Within ML-r²SCAN, Y4AlZn11Ni4Ge (Pmma) is found to have an imaginary part of the dielectric function at 633 nm of 20.
Within ML-r2SCAN+SOC, BaSn(BO$_3$)$_2$ (R$\bar{3}$, rhombohedral) is found to have a k-linear conduction-band spin-splitting coefficient of 0.000 eV Å.
Within ML-r²SCAN, ZnFe$_6$P$_4$ (P$\bar{6}$m2, hexagonal) is found to have a largest principal plasma frequency of 1.8 eV.
glassy As$_{21}$Sb$_{14}$Te$_{33}$Se$_{32}$ was studied in ML-r2SCAN+rVV10 (remark: a learned potential made the glass), where its average number of nearest neighbors per atom equals 2.